Surrogate-model predictions

- tetragonal Hf2Si (101)/tetragonal Ag2BaGeS4 (100) interface: ML-estimated r2SCAN+rVV10 (remark: this method failed a lab check: work of separation) ideal work of separation (W_sep) 2.36 J/m2
- Nb(110) on B-ended YB2(0001) (aluminium diboride structure): ML-estimated r2SCAN+rVV10 (remark: this method has passed no lab check, and failed one on pairs that react) separation work 6.44 J/m2
- B20 PdGa (100)/orthorhombic BaCl2 (100) interface: ML-estimated r2SCAN+rVV10 (remark: this method failed a lab check: work of separation) ideal work of separation (W_sep) 0.53 J/m2
- cubic ScAuSn (100)/cubic NaBr (100) interface: ML-estimated r2SCAN+rVV10 ideal work of separation (W_sep) 0.41 J/m2
- tetragonal MnAl (001)/orthorhombic Te2SO7 (010) interface: ML-estimated r2SCAN+rVV10 (remark: this method failed a lab check: work of separation) ideal work of separation (W_sep) 1.27 J/m2
- CsCl-type YbIn (100)/hexagonal NbAu2 (11-20) interface: ML-estimated r2SCAN+rVV10 ideal work of separation (W_sep) 2.83 J/m2
- rhombohedral Bi2Se3 (0001)/orthorhombic Y3TaO7 (110) interface: ML-estimated r2SCAN+rVV10 ideal work of separation (W_sep) 0.47 J/m2
- Im-3m Mo(110) on Pnma Pd3B(110): ML-estimated r2SCAN+rVV10 ideal work of separation (W_sep) 4.22 J/m2
- hexagonal WN (0001)/rhombohedral B (11-20) interface: ML-estimated r2SCAN+rVV10 (remark: this method failed a lab check: work of separation) ideal work of separation (W_sep) 4.35 J/m2
- Cmcm SrSn(001) on I-42d ZnSnAs2(101): ML-estimated r2SCAN+rVV10 (remark: this method failed a lab check: work of separation) ideal work of separation (W_sep) 0.95 J/m2
- Fm-3m HoS(100) on P-6m2 WN(10-12): ML-estimated r2SCAN+rVV10 ideal work of separation (W_sep) 2.59 J/m2
- R32 Ni3Se2(01-12) on Pnnm CuSe2(101): ML-estimated r2SCAN+rVV10 ideal work of separation (W_sep) 0.74 J/m2
- cubic Mo3Ge (111)/hexagonal NbN (10-10) interface: ML-estimated r2SCAN+rVV10 ideal work of separation (W_sep) 3.13 J/m2
- fluorite-type PbF2 (110) with an In (101) overlayer: ML-estimated r2SCAN+rVV10 (remark: this method failed a lab check: a work of adhesion's change between two substrates) separation work 0.38 J/m2
- P63/mcm Zr5Al3C(10-10) on Im-3m Li(110): ML-estimated r2SCAN+rVV10 ideal work of separation (W_sep) 1.74 J/m2
- P63/mmc Be(0001) on Pm-3m CsPbF3(100): ML-estimated r2SCAN+rVV10 (remark: this method failed a lab check: work of separation) ideal work of separation (W_sep) 0.43 J/m2
- C15 LuIr2 (110)/tetragonal ZrS (001) interface: ML-estimated r2SCAN+rVV10 ideal work of separation (W_sep) 2.56 J/m2
- I4/mmm Pt2Si(100) on Pnma GeSe(100): ML-estimated r2SCAN+rVV10 (remark: this method failed a lab check: work of separation) ideal work of separation (W_sep) 1.15 J/m2
- hexagonal WSe2 (0001)/rhombohedral B (10-11) interface: ML-estimated r2SCAN+rVV10 ideal work of separation (W_sep) 0.76 J/m2
- orthorhombic SrSn (111)/tetragonal ZrAl3 (001) interface: ML-estimated r2SCAN+rVV10 ideal work of separation (W_sep) 1.41 J/m2
- hexagonal Zr (0001)/tetragonal La2Pd2O5 (100) interface: ML-estimated r2SCAN+rVV10 (remark: this method failed a lab check: work of separation) ideal work of separation (W_sep) 4.63 J/m2
- monoclinic TaSb2 (20-1)/tetragonal CuAl2 (101) interface: ML-estimated r2SCAN+rVV10 ideal work of separation (W_sep) 1.63 J/m2
- orthorhombic Ag3Sn (021)/tetragonal YSi2 (101) interface: ML-estimated r2SCAN+rVV10 ideal work of separation (W_sep) 1.79 J/m2
- orthorhombic AuSn4 (001)/rhombohedral YOF (01-12) interface: ML-estimated r2SCAN+rVV10 (remark: this method failed a lab check: work of separation) ideal work of separation (W_sep) 0.5 J/m2